Calculated results with some random noise added

When a complex of magnesium at the hafnium position and sulfur at the oxygen position in monoclinic HfO₂ (P2₁/c) is calculated with approximate HSE (remark: Mg_Hf–S_O(+6) may not be converged; the host may rearrange around S_O(+6); S_O(+6) may not be converged), the binding energy Eb (Mg_{Hf}⁰ + S_{O}⁶⁺ → (Mg_{Hf}-S_{O})⁶⁺, positive if bound) is 3.52 eV.
We ran approximate HSE on Al on Si's site next to C on Si's site in 3C-SiC (F-43m) and found that its E(0/1-) - E_VBM is 0.21 eV.